{"formula": "junction between InGaSb (In fraction 0.5) and CdTe, coherently strained to (001)-oriented CdTe", "xc": "ML-HSE06+SOC", "remark": "this method failed a lab check", "hole barrier from the first layer into the second [eV]": 0.74}
{"formula": "Lu2ZnSe4", "sg": "No. 62", "xc": "ML-r2SCAN+rVV10", "bulk modulus [GPa]": 64}
{"formula": "DyRh3B2", "sg": "No. 191", "xc": "ML-r2SCAN meta-GGA", "plasma frequency [eV]": 4.87}
{"formula": "Sr2PbSi3O9", "sg": "No. 2", "xc": "ML-HSE06, on the structure from r2SCAN", "electronic permittivity in HSE06": 2.93}
{"formula": "P4mm PbTiO3(100) on Fm-3m NaBr(100), fit 2", "xc": "ML-r2SCAN+rVV10", "remark": "this method failed a lab check", "work of separation [J/m²]": 0.71}
{"formula": "Cu2MgSnTe4", "sg": "I-42m", "case": "P on Te's site", "xc": "ML-DD-RSH-CAM", "remark": "further charges may be stable", "transition level above valence band (0/-1) [eV]": 0.17}
{"formula": "Zn5SeTe4", "sg": "I-4", "xc": "ML-r2SCAN+rVV10", "formation energy [eV/atom]": -0.59}
{"formula": "Ag(In) alloy at 400 K", "xc": "ML-r2SCAN meta-GGA", "free energy of segregation to grain boundaries [eV]": -0.14}
{"formula": "Ni4B3/InP(001) Schottky junction", "xc": "ML-r2SCAN with HSE06 band edges", "remark": "this method failed a lab check", "electron barrier [eV]": 0.36}
{"formula": "Sb(01-15)/ScAl3N4(010) [wurtzite (11-20)] interface", "xc": "ML-r2SCAN+rVV10", "remark": "this method failed a lab check", "work of separation [J/m²]": 0.64}
{"formula": "In–Ge–As–Te glass (42 at.% In, 10 at.% Ge, 11 at.% As and 37 at.% Te)", "xc": "ML-HSE06 hybrid DFT", "remark": "a learned potential made the glass", "estimated gap without tail states [eV]": 1.46}
{"formula": "Ti5Sn3/H-terminated diamond(110) Schottky junction", "xc": "ML-r2SCAN with HSE06 band edges", "remark": "this method failed a lab check", "electron barrier [eV]": 4.91}